Output of a DFT surrogate for materials that may not exist (not simulated directly):

Q: What does ML-r²SCAN+rVV10 give for a-Al24.8Si9.7La4.3O58.3N3.1 (remark: a learned potential made the glass)?
A: The formation energy per atom (E_form) is -3.11 eV/atom.

Q: What does ML-r²SCAN+rVV10 give for amorphous silicon boron calcium oxide (Si0.7B0.17Ca0.13O1.785) (remark: a learned potential made the glass)?
A: The formation energy per atom (E_form) is -2.95 eV/atom.

Task: estimate the ML-r²SCAN+rVV10 result for amorphous silicon potassium phosphorus lithium oxide (Si0.47K0.31P0.15Li0.07O1.505) (remark: a learned potential made the glass).
Answer: formation energy per atom (E_form) -2.72 eV/atom

Task: estimate the ML-r²SCAN+rVV10 result for a-Sb-Ge-S (30 at.% Ge and 29 at.% S, balance Sb) (remark: a learned potential made the glass).
Answer: formation energy per atom (E_form) -0.01 eV/atom

Task: estimate the ML-r²SCAN result for W-B-Si-Ta metallic glass (26 at.% B, 8 at.% Si and 5 at.% Ta, balance W) (remark: a learned potential made the glass).
Answer: formation energy per atom (E_form) 0.07 eV/atom

Task: estimate the ML-r²SCAN+rVV10 result for amorphous Ir61La34Si5 oxide (remark: a learned potential made the glass).
Answer: formation energy per atom (E_form) -2.33 eV/atom

Q: What does ML-r²SCAN+rVV10 give for amorphous tin gallium zinc indium oxide (Sn0.6Ga0.16Zn0.14In0.1O1.73) (remark: a learned potential made the glass)?
A: The formation energy per atom (E_form) is -1.77 eV/atom.

Task: estimate the ML-r²SCAN+rVV10 result for a-Sb-Ge-Ga (36 at.% Ge and 9 at.% Ga, balance Sb) (remark: a learned potential made the glass).
Answer: formation energy per atom (E_form) 0.12 eV/atom

Task: estimate the ML-r²SCAN+rVV10 result for a-Al21Si19.3O38.8N20.9 (remark: a learned potential made the glass).
Answer: formation energy per atom (E_form) -2.36 eV/atom

Q: What does ML-r²SCAN+rVV10 give for a-In-As-Zr-Se (32 at.% As, 12 at.% Zr and 2 at.% Se, balance In) (remark: a learned potential made the glass)?
A: The formation energy per atom (E_form) is -0.21 eV/atom.

Task: estimate the ML-r²SCAN+rVV10 result for amorphous Ge50Ti50 oxide (remark: a learned potential made the glass).
Answer: formation energy per atom (E_form) -2.48 eV/atom

Task: estimate the ML-r²SCAN+rVV10 result for amorphous Na83Co17 oxide (remark: a learned potential made the glass).
Answer: formation energy per atom (E_form) -1.64 eV/atom

Q: What does ML-r²SCAN+rVV10 give for a-ITZO (Zn:In:Sn = 86:8:6) (remark: a learned potential made the glass)?
A: The formation energy per atom (E_form) is -1.57 eV/atom.

Q: What does ML-r²SCAN+rVV10 give for non-crystalline 69.3HfO2–17TiO2–7.4B2O3–6.2La2O3 (mol%) (remark: a learned potential made the glass)?
A: The formation energy per atom (E_form) is -3.55 eV/atom.

Q: What does ML-r²SCAN+rVV10 give for amorphous tin calcium tungsten oxide (Sn0.67Ca0.24W0.09O1.85) (remark: a learned potential made the glass)?
A: The formation energy per atom (E_form) is -2.09 eV/atom.

Task: estimate the ML-r²SCAN+rVV10 result for amorphous Bi74Ti21Hf5 oxide (remark: a learned potential made the glass).
Answer: formation energy per atom (E_form) -1.93 eV/atom